Surrogate-model predictions (not first-principles results)

At the ML-r2SCAN level, tetragonal Y5Rh4Ir [P4/mmm] shows a K0 of 122 GPa.